Within ML-r2SCAN+rVV10, the orthorhombic Rb2Se3 (010)/cubic TiC (100) interface (remark: this method failed a lab check) is found to have a work per unit area to separate the interface into two free surfaces of 0.54 J/m2.
the monoclinic MgWO4 (110)/tetragonal CuGaSe2 (101) interface was studied in ML-r2SCAN+rVV10 (remark: this method failed a lab check), where its work per unit area to separate the interface into two free surfaces equals 0.45 J/m2.
the rhombohedral KPrS2 (0001)/rhombohedral CaCN2 (01-12) interface was studied in ML-r2SCAN+rVV10 (remark: this method failed a lab check), where its work per unit area to separate the interface into two free surfaces equals 0.24 J/m2.
Within ML-r2SCAN+rVV10, the trigonal TiS2 (0001)/NaCl-type NdSb (100) interface (remark: this method failed a lab check) is found to have a work per unit area to separate the interface into two free surfaces of 0.78 J/m2.
Within ML-r2SCAN+rVV10, the A15 Nb3Au (111)/cubic GaP (110) interface (remark: this method failed a lab check) is found to have a work per unit area to separate the interface into two free surfaces of 2.94 J/m2.
the tetragonal NbP (001)/rhombohedral IrF3 (10-14) interface was studied in ML-r2SCAN+rVV10 (remark: this method failed a lab check), where its work per unit area to separate the interface into two free surfaces equals 4.21 J/m2.
Within ML-r2SCAN+rVV10, the cubic TiRu (111)/cubic AlP (110) interface (remark: this method failed a lab check) is found to have a work per unit area to separate the interface into two free surfaces of 3.18 J/m2.
Within ML-r2SCAN+rVV10, Fm-3m Pt(100) on Pm-3m SrHg(100) (remark: this method failed a lab check) is found to have a work per unit area to separate the interface into two free surfaces of 3.35 J/m2.
Within ML-r2SCAN+rVV10, the tetragonal YSi2 (001)/trigonal GeO2 (10-11) interface (remark: this method failed a lab check) is found to have a work per unit area to separate the interface into two free surfaces of 1.75 J/m2.
the cubic PbSe (110)/cubic SiGe (110) interface was studied in ML-r2SCAN+rVV10 (remark: this method failed a lab check), where its work per unit area to separate the interface into two free surfaces equals 1.19 J/m2.
the bcc Na (110)/orthorhombic Ag3AsS4 (010) interface was studied in ML-r2SCAN+rVV10 (remark: this method failed a lab check), where its work per unit area to separate the interface into two free surfaces equals 1.34 J/m2.
Within ML-r2SCAN+rVV10, the tetragonal ZnF2 (100)/tetragonal AgYTe2 (100) interface, lattice match 2 (remark: this method failed a lab check) is found to have a work per unit area to separate the interface into two free surfaces of 1.20 J/m2.
Within ML-r2SCAN+rVV10, the fcc Pd (100)/orthorhombic Ge2ON2 (110) interface, lattice match 2 (remark: this method failed a lab check) is found to have a work per unit area to separate the interface into two free surfaces of 2.16 J/m2.
the wurtzite-derived Mg2PN3 (100)/tetragonal Sr4As2O (101) interface, lattice match 2 was studied in ML-r2SCAN+rVV10 (remark: this method failed a lab check), where its work per unit area to separate the interface into two free surfaces equals 1.04 J/m2.
Within ML-r2SCAN+rVV10, the cubic Pd3Sn (100)/hexagonal AlN (11-20) interface (remark: this method failed a lab check) is found to have a work per unit area to separate the interface into two free surfaces of 2.28 J/m2.
Within ML-r2SCAN+rVV10, the fcc Pd (110)/antiperovskite Sr3BiN (110) interface (remark: this method failed a lab check) is found to have a work per unit area to separate the interface into two free surfaces of 2.25 J/m2.
Within ML-r2SCAN+rVV10, the B27-TiB (101)/tetragonal Nb5Te4 (110) interface, lattice match 2 (remark: this method failed a lab check) is found to have a work per unit area to separate the interface into two free surfaces of 2.23 J/m2.
Within ML-r2SCAN+rVV10, I4/mmm Sr2ZnN2(001) on Pm-3m VIr3(100) (remark: this method failed a lab check) is found to have a work per unit area to separate the interface into two free surfaces of 2.33 J/m2.
the rock-salt LiF (100)/spinel ZnRh2O4 (100) interface was studied in ML-r2SCAN+rVV10 (remark: this method failed a lab check), where its work per unit area to separate the interface into two free surfaces equals 0.72 J/m2.
Within ML-r2SCAN+rVV10, the C49 ZrSi2 (001)/tetragonal AlGaAs2 (100) [zincblende (110)] interface (remark: this method failed a lab check) is found to have a work per unit area to separate the interface into two free surfaces of 1.24 J/m2.
the tetragonal ScVO4 (101)/rhombohedral SrCN2 (11-20) interface was studied in ML-r2SCAN+rVV10 (remark: this method failed a lab check), where its work per unit area to separate the interface into two free surfaces equals 1.17 J/m2.
the rhombohedral ZnPdF6 (0001)/rhombohedral AlF3 (11-20) interface was studied in ML-r2SCAN+rVV10 (remark: this method failed a lab check), where its work per unit area to separate the interface into two free surfaces equals 1.16 J/m2.
Within ML-r2SCAN+rVV10, the hexagonal Na3Sb (0001)/tetragonal Pt3Ge (211) interface (remark: this method failed a lab check) is found to have a work per unit area to separate the interface into two free surfaces of 1.68 J/m2.
Within ML-r2SCAN+rVV10, the NaTl-type LiGa (100)/tetragonal Ba3In2O6 (001) interface (remark: this method failed a lab check) is found to have a work per unit area to separate the interface into two free surfaces of 1.27 J/m2.
the rhombohedral Sr2NBr (10-14)/rock-salt PbPo (100) interface was studied in ML-r2SCAN+rVV10 (remark: this method failed a lab check), where its work per unit area to separate the interface into two free surfaces equals 0.63 J/m2.
the trigonal Li2CeP2 (10-11)/tetragonal Ba2HfS4 (001) interface was studied in ML-r2SCAN+rVV10 (remark: this method failed a lab check), where its work per unit area to separate the interface into two free surfaces equals 0.73 J/m2.
Within ML-r2SCAN+rVV10, the monoclinic Pd7Se2 (10-1)/B2 HoMg (110) interface (remark: this method failed a lab check) is found to have a work per unit area to separate the interface into two free surfaces of 3.76 J/m2.
Within ML-r2SCAN+rVV10, the fcc Pt (100)/cubic AlP (110) interface, lattice match 4 (remark: this method failed a lab check) is found to have a work per unit area to separate the interface into two free surfaces of 3.49 J/m2.
Within ML-r2SCAN+rVV10, the trigonal PtS2 (0001)/orthorhombic VB (010) interface (remark: this method failed a lab check) is found to have a work per unit area to separate the interface into two free surfaces of 2.90 J/m2.
Within ML-r2SCAN+rVV10, the hexagonal BeO (10-10)/cubic CsPbF3 (100) interface (remark: this method failed a lab check) is found to have a work per unit area to separate the interface into two free surfaces of 0.88 J/m2.
Within ML-r2SCAN+rVV10, the monoclinic CuAl (10-1)/tetragonal InGaP2 (001) [zincblende (100)] interface (remark: this method failed a lab check) is found to have a work per unit area to separate the interface into two free surfaces of 1.76 J/m2.
the monoclinic LaNbO4 (010)/orthorhombic TiSi (210) interface, lattice match 2 was studied in ML-r2SCAN+rVV10 (remark: this method failed a lab check), where its work per unit area to separate the interface into two free surfaces equals 1.19 J/m2.